Estimates, from a fitted model

# ML-estimated thermal expansion coefficient α [10⁻⁶/K]; ML-estimated polycrystalline Young's modulus [GPa]; ML-estimated thermal conductivity [W/(m K)]; ML-estimated volume per atom [Å³]
dysprosium zirconium oxide (Dy2Zr2O7): 9 232 1.94 13.1
Fe0.9934Ga0.0004Ti0.0014Se0.0028S1.002: 18 86 5.4 15.6
Co4SiC4: 9 256 10.1 9.2
Ca-Ga compound CaGa6: 18 67 20.6 20
barium carbide (BaC): 16 28.2 2.50 30
strontium nickel manganese antimonide (Sr0.9Ni0.1Mn2Sb2): 14 61 3.18 27
Mn-Mo compound MnMo: 11 220 20.1 13.8
GeBi1.83Nd0.17O5: 8 96 1.39 14.9
cubic Sr3N2 (strontium nitride) (Ia-3): 16 68 2.47 23
GeH16Cl4O8: 31 22.2 1.29 11.1
ZnO0.9S0.1: 5.6 112 11.2 12.8
Sn5O(VO4)6: 3.6 94 7.1 15.0
palladium germanide (PdGe2): 15 99 24.6 17.0
Ga-Co-Ru compound Ga3Co0.06Ru0.94: 11 167 3.58 17.3
Li2AlO: 22 105 18.2 11.5
ZnP2H4O4: 21 33.1 1.80 11.8